Surrogate-model predictions

We ran ML-estimated r2SCAN+rVV10 on a Sn(100) [I41/amd]/Co(10-11) [P63/mmc] junction and found that its interfacial work of separation is 2.8 J m-2.
We ran ML-estimated r2SCAN+rVV10 on I4/mmm SrGa4(112) on Im-3m Mo(110) and found that its interfacial work of separation is 3 J m-2.
When a NbN(100) [Fm-3m]/LaPd3(100) [Pm-3m] junction is calculated with ML-estimated r2SCAN+rVV10, the interfacial work of separation is 2.3 J m-2.
When Fm-3m PbSe(100) on Cmce Ba2PdF6(100) is calculated with ML-estimated r2SCAN+rVV10, the interfacial work of separation is 0.7 J m-2.
We ran ML-estimated r2SCAN+rVV10 on I4/mmm Ba4As2O(110) on Fm-3m NaF(100) and found that its interfacial work of separation is 0.3 J m-2.
When a TaN(100) [Fm-3m]/PrOBr(001) [P4/nmm] junction is calculated with ML-estimated r2SCAN+rVV10 (remark: this method failed a lab check: work of separation), the interfacial work of separation is 0.4 J m-2.
We ran ML-estimated r2SCAN+rVV10 on a TaN(100) [Fm-3m]/Tl(10-11) [P63/mmc] junction and found that its interfacial work of separation is 1.1 J m-2.
When a BaNbO3(110) [Pm-3m]/Ag2F(10-10) [P-3m1] junction is calculated with ML-estimated r2SCAN+rVV10, the interfacial work of separation is 2.7 J m-2.
When the La(001)/Sr-ended orthorhombic perovskite-structured SrZrO3(010) interface is calculated with ML-estimated r2SCAN+rVV10 (remark: this method failed a lab check: a work of adhesion's change between two substrates), the interfacial work of separation is 1.2 J m-2.
When a SmRh(110) [Pm-3m]/SrZn2As2(10-11) [P-3m1] junction is calculated with ML-estimated r2SCAN+rVV10 (remark: this method failed a lab check: work of separation), the interfacial work of separation is 1.5 J m-2.
We ran ML-estimated r2SCAN+rVV10 on Fm-3m HfC(100) on P-3m1 PtSe2(0001) and found that its interfacial work of separation is 0.9 J m-2.
We ran ML-estimated r2SCAN+rVV10 on the Li(110)/thortveitite-structured Y2Si2O7(110) interface (remark: this method failed a lab check: a work of adhesion's change between two substrates) and found that its interfacial work of separation is 1.2 J m-2.
When a Ta2B(001) [I4/mcm]/Rh(110) [Fm-3m] junction is calculated with ML-estimated r2SCAN+rVV10, the interfacial work of separation is 5.9 J m-2.
We ran ML-estimated r2SCAN+rVV10 on F-43m TiCoSb(110) on P4mm PbTiO3(100) and found that its interfacial work of separation is 1.7 J m-2.
When P-3m1 MgAl2C2(10-11) on I4/mmm Na4OI2(001) is calculated with ML-estimated r2SCAN+rVV10, the interfacial work of separation is 0.2 J m-2.
When a Cu(110) [Fm-3m]/CuGaSe2(110) [I-42d] junction is calculated with ML-estimated r2SCAN+rVV10 (remark: this method failed a lab check: work of separation), the interfacial work of separation is 1.5 J m-2.
We ran ML-estimated r2SCAN+rVV10 on Zr(0001) on Pd-ended PdCoO2(0001) (delafossite structure) (remark: this method has passed no lab check, and failed one on pairs that react) and found that its interfacial work of separation is 5.9 J m-2.
We ran ML-estimated r2SCAN+rVV10 on a Mo3Ga(100) [Pm-3n]/InF3(10-14) [R-3c] junction (remark: this method failed a lab check: work of separation) and found that its interfacial work of separation is 2.1 J m-2.
When a TaAs(101) [I41md]/LiZn(110) [Fd-3m] junction is calculated with ML-estimated r2SCAN+rVV10, the interfacial work of separation is 2.3 J m-2.
We ran ML-estimated r2SCAN+rVV10 on I-42m Cu2CdGeTe4(001) on I-4 ZnGa2Te4(001) and found that its interfacial work of separation is 0.7 J m-2.
We ran ML-estimated r2SCAN+rVV10 on Pd(111) on SiO2(100) (rutile structure) (remark: this method failed a lab check: a work of adhesion's change between two substrates) and found that its interfacial work of separation is 0.5 J m-2.
We ran ML-estimated r2SCAN+rVV10 on a NiAl(111) [Pm-3m]/InP(111)A [F-43m] junction (remark: this method failed a lab check: work of separation) and found that its interfacial work of separation is 2.5 J m-2.
We ran ML-estimated r2SCAN+rVV10 on a SrTl(110) [Pm-3m]/SrMg2Sb2(0001) [P-3m1] junction (remark: this method failed a lab check: work of separation) and found that its interfacial work of separation is 0.9 J m-2.
When a TbHg(111) [Pm-3m]/Ar(111) [Fm-3m] junction is calculated with ML-estimated r2SCAN+rVV10 (remark: this method failed a lab check: work of separation), the interfacial work of separation is 0.3 J m-2.